{"compound": "strontium gallium tantalate", "space_group": "P4/mcc, tetragonal", "method": "ML-r²SCAN", "bulk modulus [GPa]": 180}
{"compound": "Ce2U2N7", "space_group": "Fd-3m, cubic", "method": "ML-HSE06", "predicted band gap [eV]": 1.72}